{"formula": "Ca2Ni9Zn8", "sg": "R-3m, #166", "xc": "ML-DFT-r2SCAN", "bulk modulus [GPa]": 120}
{"formula": "Sr3Cr2O8", "sg": "I-4, #82", "xc": "ML-r2SCAN+U", "bulk modulus [GPa]": 89}
{"formula": "K2Sc3InSe6", "sg": "P-3m1, #164", "xc": "ML-r2SCAN+rVV10", "bulk modulus [GPa]": 47}
{"formula": "Ac2C2N", "sg": "I4_1/amd, #141", "xc": "ML-DFT-r2SCAN", "bulk modulus [GPa]": 89}